a-SiO₂/a-HfO₂ heterostructure with a ternary oxide interlayer of 50 cation% Bi and 50 cation% Mg | ML-r²SCAN (remark: a learned potential made the glass; this method failed a lab check; the HfO2 is largely crystalline) | threshold shift: -0.59 V
Na3ReO5 (space group P-421m) | ML-r²SCAN0 | static permittivity: 7
La2Pd6As3 (space group P-62m), (11-20) surface | ML-r²SCAN+rVV10 | work function: 4.1 eV
Ho2AsO2 (space group I4/mmm) | ML-r²SCAN | bulk modulus: 88 GPa